Surrogate-model predictions for possibly hypothetical materials

At the ML-r2SCAN+rVV10 with HSE06 band edges level, the SnO₂(110)/BaPbO₃(121) interface shows a valence-band offset (SnO₂ minus BaPbO₃) of -0.87 eV.
At the ML-r2SCAN+rVV10 with HSE06 band edges level, the ferroelectric orthorhombic HfO₂(210)/Ba₄As₂O(001) interface shows a valence-band offset (HfO₂ minus Ba₄As₂O) of -3.59 eV.
According to ML-r2SCAN+rVV10 with HSE06 band edges, the NaBr(110)/BaCu₄S₃(010) interface has a valence-band offset (NaBr minus BaCu₄S₃) of -2.94 eV.
At the ML-r2SCAN+rVV10 with HSE06 band edges level, the BAs(110)/BaZnF₄(010) interface shows a valence-band offset (BAs minus BaZnF₄) of 4.80 eV.
According to ML-r2SCAN+rVV10 with HSE06 band edges, the WS₂(0001)/CaS(100) interface has a valence-band offset (WS₂ minus CaS) of 0.15 eV.
According to ML-r2SCAN+rVV10 with HSE06 band edges, the NaI(100)/ZnGeO₃(0001) interface has a valence-band offset (NaI minus ZnGeO₃) of 1.46 eV.
According to ML-r2SCAN+rVV10 with HSE06 band edges, the Te₂O₅(100)/MnPS₃(001) interface has a valence-band offset (Te₂O₅ minus MnPS₃) of -2.13 eV.
According to ML-r2SCAN+rVV10 with HSE06 band edges, R-3c LaAlO3(11-20) on P4/nmm LaCuOSe(102) has a valence-band offset (LaAlO₃ minus LaCuOSe) of -2.85 eV.
According to ML-r2SCAN+rVV10 with HSE06 band edges, the PbS(100)/SrHCl(001) interface, lattice match 2 has a valence-band offset (PbS minus SrHCl) of 2.43 eV.
At the ML-r2SCAN+rVV10 with HSE06 band edges level, the CuScS₂(112̄0)/CuBS₂(101) interface, lattice match 2 shows a valence-band offset (CuScS₂ minus CuBS₂) of 0.06 eV.
According to ML-r2SCAN+rVV10 with HSE06 band edges, the TiO₂(100) (P4₂/mnm)/BaSnO₃(100) interface has a valence-band offset (TiO₂ minus BaSnO₃) of 0.41 eV.
At the ML-r2SCAN+rVV10 with HSE06 band edges level, the BaO(100)/Ag₃PSe₄(010) interface shows a valence-band offset (BaO minus Ag₃PSe₄) of 0.05 eV.